ML-r2SCAN gives YO4N (#59) an effective hole mass of 2.52 m_e. ML-r2SCAN+U gives Li5Ni4MnO10 (P-1) an effective hole mass of 2.98 m_e. ML-r2SCAN predicts that Cs6TeO6 (#148) has an effective hole mass of 7.9 m_e. ML-r2SCAN+rVV10 predicts that Ca2SrF6 (#174) has an effective hole mass of 6.6 m_e. ML-r2SCAN gives Tl4Nb4SeS7O4 (#2) an effective hole mass of 1.22 m_e. ML-r2SCAN+rVV10 predicts that Gd2BaSe4 (#62) has an effective hole mass of 0.86 m_e. ML-r2SCAN gives Cd2La2AsPO2 (#99) an effective hole mass of 0.47 m_e. ML-r2SCAN predicts that IrCoMn2Ti2Si2 (#115) has an effective hole mass of 0.56 m_e. ML-r2SCAN predicts that Cs4Si2BiSb3O15 (#194) has an effective hole mass of 3.7 m_e. ML-r2SCAN predicts that TiC2O6 (#148) has an effective hole mass of 3.6 m_e. ML-r2SCAN, averaged at 300 K, over all directions gives CuZn2NF3 (P-1) a direction-averaged hole mass of 3.6 m_e. ML-r2SCAN+U predicts that Ni2AuF6 (P21/c) has an effective hole mass of 10.6 m_e. ML-r2SCAN+U gives alpha-Ni2SiO4 an effective hole mass of 5.1 m_e. ML-r2SCAN+rVV10 predicts that Ba3MgBr8 (R-3m) has an effective hole mass of 1.77 m_e. ML-r2SCAN+U predicts that Mo2O13P3 (#2) has an effective hole mass of 7.9 m_e. ML-r2SCAN+rVV10 predicts that Sb2TeS2 (R-3c) has an effective hole mass of 0.37 m_e. ML-r2SCAN gives Ac2H2SeO (Pm) an effective hole mass of 1.24 m_e. ML-HSE06 with spin-orbit coupling where it matters, averaged at 300 K, over all directions predicts that Al7In5Sb8As4 (P31c) has an average hole effective mass (HSE06) of 0.313 m_e. ML-HSE06 with spin-orbit coupling where it matters, averaged at 300 K, over all directions gives Sr2ZrSe4 (P-1) an average hole effective mass (HSE06) of 0.75 m_e. ML-r2SCAN predicts that GaBaSi5O2N7 (#1) has an effective hole mass of 2.25 m_e. ML-r2SCAN+rVV10 predicts that BaSrBr4 (R-3m) has an effective hole mass of 1.52 m_e. ML-r2SCAN+rVV10 gives SnP2S4 (#166) an effective hole mass of 0.62 m_e. ML-r2SCAN+rVV10 predicts that Cs3SBr4Cl3 (#156) has an effective hole mass of 3.08 m_e. ML-r2SCAN predicts that CoCrZn2F10 (#2) has an effective hole mass of 14.5 m_e.